rhombohedral La₂PdTe [No. 160]; ML-r2SCAN+rVV10; daylight through a 10 nm film: 55 %
tetragonal Ni₇GaGe₂ [No. 139]; ML-r2SCAN; daylight through a 10 nm film: 28 %
Hf3CuIr12 [P4/mmm]; ML-r2SCAN; daylight through a 10 nm film: 18 %
hexagonal CuSrIn₆ [No. 187]; ML-r2SCAN; daylight through a 10 nm film: 18 %
monoclinic Ba₃SrAg [No. 8]; ML-r2SCAN; daylight through a 10 nm film: 52 %
rhombohedral K₃TmFeHg₂Pd₂ [No. 160]; ML-r2SCAN; daylight through a 10 nm film: 41 %
monoclinic Ca₂AuZn₂ [No. 12]; ML-r2SCAN; daylight through a 10 nm film: 39 %
PdPtAuGe [P4mm]; ML-r2SCAN; daylight through a 10 nm film: 29 %
monoclinic NiNbZn₄ [No. 12]; ML-r2SCAN; daylight through a 10 nm film: 24 %
monoclinic Ba₃MgSn₃ [No. 12]; ML-r2SCAN; daylight through a 10 nm film: 23 %
monoclinic IrCuSn₄ [No. 12]; ML-r2SCAN; daylight through a 10 nm film: 16 %
cubic Tb₂IrGa₆ [No. 225]; ML-r2SCAN; daylight through a 10 nm film: 20 %
La4NiBi2 [I4/mmm]; ML-r2SCAN+rVV10; daylight through a 10 nm film: 33 %
rhombohedral BaMn₆B₁₄Mo₃Rh₂ [No. 166]; ML-r2SCAN; daylight through a 10 nm film: 22 %
Zn2AuAl3 [R-3m]; ML-r2SCAN; daylight through a 10 nm film: 13 %
Y2CuSi9 [P21/m]; ML-r2SCAN; daylight through a 10 nm film: 20 %
YInN [I4/mmm]; ML-r2SCAN+rVV10; daylight through a 10 nm film: 47 %
hexagonal AlNi₂Pt₂ [No. 194]; ML-r2SCAN; daylight through a 10 nm film: 22 %
tetragonal LaMg₈Pt₄ [No. 139]; ML-r2SCAN; daylight through a 10 nm film: 36 %
trigonal Fe₆Rh₂Pt [No. 164]; ML-r2SCAN; daylight through a 10 nm film: 21 %
orthorhombic Ti₂Te₁₅Pt₂Rh₄ [No. 71]; ML-r2SCAN; daylight through a 10 nm film: 24 %
monoclinic Lu₂GaAgPSe₃ [No. 6]; ML-r2SCAN+rVV10; daylight through a 10 nm film: 57 %
Ba3Cu2In9 [Immm]; ML-r2SCAN; daylight through a 10 nm film: 20 %
hexagonal Ti₂AuS [No. 194]; ML-r2SCAN; daylight through a 10 nm film: 25 %
Fe3CuZn12 [P4/mmm]; ML-r2SCAN; daylight through a 10 nm film: 22 %
Si2Mo11P5Pd [Amm2]; ML-r2SCAN; daylight through a 10 nm film: 19 %
Ta4GaC2As [P-6m2]; ML-r2SCAN; daylight through a 10 nm film: 25 %
orthorhombic Ga₃Ni₂Ir₂Pt₃ [No. 30]; ML-r2SCAN; daylight through a 10 nm film: 19 %
tetragonal LaCu₄As₂ [No. 136]; ML-r2SCAN; daylight through a 10 nm film: 23 %
orthorhombic Zr₂PtCo [No. 38]; ML-r2SCAN; daylight through a 10 nm film: 21 %
hexagonal La₂Pd₆As₃ [No. 189]; ML-r2SCAN; daylight through a 10 nm film: 25 %
hexagonal Sc₆PtSb₂ [No. 189]; ML-r2SCAN; daylight through a 10 nm film: 40 %